Machine-learning estimates, not calculations

compound & theory & remark & work of separation [J/m²] \\
\hline
cubic AuZn(111)/cubic CeO2(111) interface & ML-predicted r²SCAN+rVV10 & this method failed a lab check: work of separation & 1.42 \\
hexagonal TiB2(10-11)/hexagonal WN(0001) interface & ML-predicted r²SCAN+rVV10 & - & 5.33 \\
cubic TaC(100)/B35 CoSn(0001) interface & ML-predicted r²SCAN+rVV10 & - & 3.02 \\
L12 TmIn3(100)/hexagonal NbN(10-12) interface & ML-predicted r²SCAN+rVV10 & - & 3.05 \\
cubic HfB12(100)/cubic ZnS(100) interface & ML-predicted r²SCAN+rVV10 & this method failed a lab check: work of separation & 1.57 \\
CaF2-type NiSi2(111)/trigonal CaI2(0001) interface & ML-predicted r²SCAN+rVV10 & this method failed a lab check: work of separation & 0.27 \\
cubic NiMnSb(110)/orthorhombic LaYO3(100) interface & ML-predicted r²SCAN+rVV10 & this method failed a lab check: work of separation & 1.95 \\
orthorhombic Zr2Se(010)/cubic NbC(100) interface & ML-predicted r²SCAN+rVV10 & - & 2.46 \\
hexagonal NiSb(0001)/rhombohedral CuInO2(01-12) interface & ML-predicted r²SCAN+rVV10 & this method failed a lab check: work of separation & 1.86 \\
3C-Ag(111)/calcium ferrite-type SrIn2O4(100) interface & ML-predicted r²SCAN+rVV10 & this method failed a lab check: work of separation & 1.44 \\
orthorhombic CrB(010)/Mn5Si3-type Ti5Si3(10-10) interface & ML-predicted r²SCAN+rVV10 & - & 5.23 \\
fcc Cu(111)/hexagonal WC(10-10) interface & ML-predicted r²SCAN+rVV10 & - & 3.62 \\
trigonal Co2AlSi2(11-20)/tetragonal Ga2AsP(100) [zincblende (110)] interface & ML-predicted r²SCAN+rVV10 & this method failed a lab check: work of separation & 1.87 \\
tetragonal TaO2(100)/trigonal SrGeTeO6(11-22) interface & ML-predicted r²SCAN+rVV10 & this method failed a lab check: work of separation & 1.97 \\
body-centered cubic Mo(110)/rhombohedral ZnPdF6(0001) interface & ML-predicted r²SCAN+rVV10 & this method failed a lab check: work of separation & 5.16 \\
tetragonal CuMnAs(001)/cubic ScPt3(100) interface & ML-predicted r²SCAN+rVV10 & - & 3.82 \\
bct In(101)/cubic LaSb(100) interface & ML-predicted r²SCAN+rVV10 & - & 0.92 \\
R-3m Bi2Se3(0001) on I4/mcm KInTe2(100) & ML-predicted r²SCAN+rVV10 & - & 0.23 \\
tetragonal NbPd3(001)/tetragonal K2PtCl4(111) interface & ML-predicted r²SCAN+rVV10 & this method failed a lab check: work of separation & 2.07 \\
3C-Ag(110)/hexagonal Ru(10-10) interface & ML-predicted r²SCAN+rVV10 & - & 2.91 \\
tetragonal Nb3Si(100)/A15 Nb3Te(100) interface & ML-predicted r²SCAN+rVV10 & - & 4.63 \\
body-centered cubic Ra(100)/hexagonal GaN(10-10) interface & ML-predicted r²SCAN+rVV10 & this method failed a lab check: work of separation & 1.46 \\
monoclinic Ti8Se3(20-1)/orthorhombic Mo2C(010) interface & ML-predicted r²SCAN+rVV10 & - & 5.18 \\
cubic YPd3(110)/tetragonal TaAs(001) interface & ML-predicted r²SCAN+rVV10 & - & 3.99 \\
hexagonal Tb(0001)/hexagonal LaZn5(0001) interface & ML-predicted r²SCAN+rVV10 & - & 2.94 \\
face-centered cubic Rh(110)/hexagonal LiPd(10-10) interface & ML-predicted r²SCAN+rVV10 & - & 3.41 \\
cubic LaRu2(100)/cubic Ar(100) interface & ML-predicted r²SCAN+rVV10 & this method failed a lab check: work of separation & 0.21 \\
La(111) in contact with MnP-type PtSi(111) & ML-predicted r²SCAN+rVV10 & this method has passed no lab check, and failed one on pairs that react & 3.11 \\
orthorhombic KAuO2(010)/tetragonal CuGaSe2(101) interface & ML-predicted r²SCAN+rVV10 & - & 0.39 \\
monoclinic MoO2(010)/CuAu-I-type MnPt(001) interface & ML-predicted r²SCAN+rVV10 & - & 2.49 \\
La(001) in contact with anti-CdI2-type Ta2C(0001) & ML-predicted r²SCAN+rVV10 & this method has passed no lab check, and failed one on pairs that react & 2.95 \\
Cu3Au-type VIr3(110)/orthorhombic perovskite NdRhO3(100) interface & ML-predicted r²SCAN+rVV10 & this method failed a lab check: work of separation & 3.71 \\